Approximate values: calculated results with some random noise added.

For the Ge_Si-Ga_Si complex in 4H-SiC, the approximate DFT-HSE06 binding energy (positive if they attract) (between neutral defects) is about -0.04 eV.
At the approximate r2SCAN+rVV10 with HSE06 band edges level, the electron barrier from the lower sheet into the upper for SbI3 on MoSi2N4 is -0.49 eV.
The predicted unrelaxed work of separation for crystalline NbAlN2/a-Al2O3, with 2 O/nm² at the interface (remark: a learned potential made the glass), using approximate DFT-r2SCAN, is about 3.86 J/m².
In approximate DFT-HSE06, the binding energy (positive if they attract) (between neutral defects) associated with B on Si's site next to F on O's site in α-quartz SiO2 (P3221) (remark: the host may rearrange around F_O(0)) is 7.5 eV.
